Surrogate-model predictions

1. P63/mmc Ti3Al(10-10) on Fm-3m LaTe(100): ML-estimated r2SCAN+rVV10 interface separation energy 2.1 J/m^2
2. Pt₅Se₄(001) grown on ZrRu(100): ML-estimated r2SCAN+rVV10 interface separation energy 3.4 J/m^2
3. titanium aluminide (110) grown on SmRh(100): ML-estimated r2SCAN+rVV10 interface separation energy 4.1 J/m^2
4. NdMg₂(110) grown on β-W(110): ML-estimated r2SCAN+rVV10 interface separation energy 3.4 J/m^2
5. aluminum(100) grown on LaZn₅(101̄0): ML-estimated r2SCAN+rVV10 interface separation energy 2.3 J/m^2
6. In(101) on HfO2(001) (baddeleyite structure): ML-estimated r2SCAN+rVV10 (remark: this method failed a lab check: a work of adhesion's change between two substrates) work of interfacial separation per unit area 0.7 J/m^2
7. hexagonal molybdenum disulfide (0001) grown on Ba₃Nb₂O₈(0001): ML-estimated r2SCAN+rVV10 interface separation energy 0.3 J/m^2
8. polonium(100) grown on zirconium diselenide (0001): ML-estimated r2SCAN+rVV10 (remark: this method failed a lab check: work of separation) interface separation energy 0.4 J/m^2
9. cobalt disilicide (111) grown on ScPdSb(110): ML-estimated r2SCAN+rVV10 (remark: this method failed a lab check: work of separation) interface separation energy 2.1 J/m^2
10. LaZn₅(112̄1) grown on SrPd₅(101̄0): ML-estimated r2SCAN+rVV10 interface separation energy 3.8 J/m^2
11. platinum diphosphide (100) grown on AlGaAs₂(001) [zincblende (100)]: ML-estimated r2SCAN+rVV10 interface separation energy 1.5 J/m^2
12. Co₂FeSi(110) grown on copper gallium diselenide (110): ML-estimated r2SCAN+rVV10 (remark: this method failed a lab check: work of separation) interface separation energy 2 J/m^2
13. beryllium aluminate (101) covered by tin(100): ML-estimated r2SCAN+rVV10 (remark: this method failed a lab check: a work of adhesion's change between two substrates) work of interfacial separation per unit area 0.6 J/m^2
14. tungsten diphosphide (010) grown on potassium bismuth sulfide (112̄0): ML-estimated r2SCAN+rVV10 (remark: this method failed a lab check: work of separation) interface separation energy 0.5 J/m^2
15. LaPd₃(100) grown on trinickel silicide (110): ML-estimated r2SCAN+rVV10 interface separation energy 3.6 J/m^2
16. VRh₃(111) grown on ytterbium(111): ML-estimated r2SCAN+rVV10 interface separation energy 3.2 J/m^2
17. C2 Ni5Ge3(100) on Pnma YCuS2(100): ML-estimated r2SCAN+rVV10 (remark: this method failed a lab check: work of separation) interface separation energy 1.3 J/m^2
18. Pmmn RuB2(001) on Pnnm CrB4(101): ML-estimated r2SCAN+rVV10 interface separation energy 3.2 J/m^2
19. Ti₅Te₄(110) grown on zirconium monosilicide (001): ML-estimated r2SCAN+rVV10 interface separation energy 1.3 J/m^2
20. terbium(0001) grown on aluminum niobate (110): ML-estimated r2SCAN+rVV10 (remark: this method failed a lab check: work of separation) interface separation energy 2.5 J/m^2
21. P-3m1 ZrTe2(0001) on R-3m CuInO2(01-12): ML-estimated r2SCAN+rVV10 (remark: this method failed a lab check: work of separation) interface separation energy 0.5 J/m^2
22. germanium difluoride (100) grown on AlGaN₂(100) [wurtzite (11-20)]: ML-estimated r2SCAN+rVV10 interface separation energy 1.4 J/m^2
23. barium hydride iodide (001) grown on copper aluminum diselenide (110): ML-estimated r2SCAN+rVV10 interface separation energy 0.2 J/m^2
24. hexagonal lanthanum(0001) grown on AuSn(101̄1): ML-estimated r2SCAN+rVV10 interface separation energy 2.8 J/m^2